Surrogate-model predictions

Calculations on the AgScO2 (01-12)/PbClF (001) interface with ML-r²SCAN+rVV10 yield an ideal work of separation of 0.5 J/m^2. With ML-r²SCAN+rVV10, we obtain for the ZrGe2 (010)/orthorhombic BaTiO3 (010) interface (remark: this method failed a lab check: work of separation) an ideal work of separation of 1.6 J/m^2. Calculations on the TiSi2 (010) (Fddd)/Cu2GeTe3 (010) interface with ML-r²SCAN+rVV10 yield an ideal work of separation of 1.5 J/m^2. Calculations on the TaP (001)/NdSb (100) interface with ML-r²SCAN+rVV10 yield an ideal work of separation of 2.8 J/m^2. With ML-r²SCAN+rVV10, we obtain for the Ru (10-10)/ScSe (100) interface an ideal work of separation of 2.7 J/m^2. Calculations on the Ag (111)/Zr5Te4 (110) interface with ML-r²SCAN+rVV10 yield an ideal work of separation of 1.2 J/m^2. With ML-r²SCAN+rVV10, we obtain for the LiTl (100)/BeSe (100) interface (remark: this method failed a lab check: work of separation) an ideal work of separation of 1.1 J/m^2. Calculations on the Co2B (110)/ScPtSb (110) interface with ML-r²SCAN+rVV10 (remark: this method failed a lab check: work of separation) yield an ideal work of separation of 3.2 J/m^2. With ML-r²SCAN+rVV10, we obtain for the Nb2C (01−12)/Ni (001) interface (remark: this method has passed no lab check, and failed one on pairs that react) an ideal work of separation of 4 J/m^2. With ML-r²SCAN+rVV10, we obtain for the CuS2 (100)/NaHoS2 (10-14) interface (remark: this method failed a lab check: work of separation) an ideal work of separation of 0.6 J/m^2. With ML-r²SCAN+rVV10, we obtain for the FeRh (100)/CuInO2 (11-20) interface (remark: this method failed a lab check: work of separation) an ideal work of separation of 2.5 J/m^2. With ML-r²SCAN+rVV10, we obtain for P63/mmc C(0001) on Fddd InOF(100) (remark: this method failed a lab check: work of separation) an ideal work of separation of 0.3 J/m^2. With ML-r²SCAN+rVV10, we obtain for P42/mnm MgF2(110) on Pnma SrZnO2(001) an ideal work of separation of 1.1 J/m^2. With ML-r²SCAN+rVV10, we obtain for the Cu (100)/ZrSe3 (101) interface (remark: this method failed a lab check: work of separation) an ideal work of separation of 1.4 J/m^2. With ML-r²SCAN+rVV10, we obtain for the NdPt2 (100)/Ho2O2Se (01-11) interface (remark: this method failed a lab check: work of separation) an ideal work of separation of 1.6 J/m^2. Calculations on the AlB2 (0001)/YGa2 (10-11) interface with ML-r²SCAN+rVV10 yield an ideal work of separation of 2.2 J/m^2.